# Properties predicted by machine learning for real and hypothetical materials (not calculations)

Q: What does ML-HSE06 + spin-orbit coupling give for the In0.375Ga0.625As0.8125P0.1875/In0.3125Al0.5Ga0.1875P heterojunction, strained to Si (001) (remark: this method failed a lab check)?
A: The electron barrier from In0.375Ga0.625As0.8125P0.1875 into In0.3125Al0.5Ga0.1875P is 0.13 eV.

Q: What does ML-r²SCAN+rVV10 with HSE06 band edges give for a rhombohedral MgPSe3 (0001)/6H SiC (0001)B stack, fit 2?
A: The hole barrier from MgPSe3 into SiC is -0.85 eV.

Task: estimate the ML-HSE06 result for C27H18Br2 (space group C2).
Answer: electronic contribution to the dielectric constant 3.11

Task: estimate the ML-r²SCAN+rVV10 result for amorphous 65SiO2·35HfO2 (remark: a learned potential made the glass).
Answer: energy of formation from the elements -3.18 eV atom⁻¹

Task: estimate the ML model of the study of a defect (r²SCAN, against HSE06's band edges) result for an interstitial H atom in SrMg2O3 (space group Immm) (remark: further charges may be stable).
Answer: defect formation energy E_f (E_F at midgap, most favorable chemical potentials) 1.30 eV

Task: estimate the ML-r²SCAN with HSE06's shift result for amorphous As22Sb14Se64 (remark: a learned potential made the glass; this method failed a lab check).
Answer: estimated Tauc-plot optical bandgap 1.45 eV

Q: What does ML-r²SCAN+rVV10 give for Sr5GeBi2 (space group P-3m1) (temperature: 300)?
A: The isotopically pure average lattice thermal conductivity at 300 K (r2SCAN, BTE) is 0.80 W/(m K).

Q: What does ML-r²SCAN+rVV10 with HSE06 band edges give for orthorhombic Ir2Si (100)/cubic BaZrO3 (100) (remark: this method failed a lab check)?
A: The n-type barrier height is 1.83 eV.

Q: What does ML-r²SCAN+rVV10 give for a hexagonal Re (10-11)/cubic Cu3Au (100) stack (remark: this method failed a lab check)?
A: The work of separation W_sep is 4.43 J/m2.

Q: What does ML-r²SCAN+rVV10 give for the (10-14) surface of CaHfN2 (space group R-3m)?
A: The IP is 3.47 eV.

Task: estimate the ML-r²SCAN+rVV10 result for an Os (10-10) contact to single-layer SnSe.
Answer: work of separation without relaxation 3.29 J/m2

Task: estimate the ML-HSE06 + spin-orbit coupling result for the InP/Al0.375Ga0.625Sb heterojunction, strained to InAs (001) (remark: this method failed a lab check).
Answer: electron barrier from InP into Al0.375Ga0.625Sb 0.81 eV